Neural-network predictions for known or invented materials (not calculations).

ML-r²SCAN+rVV10 predicts that IrHf2Te6 (#12) has an interband ε2 (0.5 eV) of 15.3.
ML-r²SCAN+rVV10 predicts that KCuBr2 (Cmcm) has a cohesive energy of 3.13 eV/atom.
ML-r²SCAN+U predicts that Fe6Ni3SeO15 (#161) has a largest atomic moment of 3.88 μB.
ML-r²SCAN shifted to the HSE06 gap predicts that ZnSrGe2N4 (#82) has a birefringence at long wavelengths of 0.059.
ML-r²SCAN predicts that Ru20InLa21 (#221) has a zero point energy of 17.7 meV/atom.
ML-r²SCAN shifted to the HSE06 gap predicts that K2BO2F (Cmcm) has a refractive index at 589 nm of 1.49.
ML-HSE06 + spin-orbit coupling gives the Ge/InAsP (P fraction 0.75) heterojunction, coherently strained to (110)-oriented GaAs an estimated second layer's gap of 1.11 eV.
ML-r²SCAN+rVV10 with HSE06 band edges predicts that V on Y's site in YInS3 (Cmc21) (in the growth that favours it most) (remark: further charges may be stable) has a formation energy with Fermi level at valence band top (charge +2) of 0.16 eV.
ML-r²SCAN gives Bi3InMo2O12 (C2/c) an elastic constant (C44) of 36.9 GPa.
ML-r²SCAN predicts that ZrZn8Si16Pt10Rh5 (#156) has a states at Fermi level of 0.227 per eV per atom.
ML-r²SCAN+rVV10 predicts that Pnma IrGe(011) on I-42d CuInS2(110) has an interface dipole of -0.09 eV.
ML-r²SCAN predicts that GeZrPd4Al2 (P-6m2) has an absorption of a small sphere in water (700 to 1350 nm) of 7.93 μm²/μm³.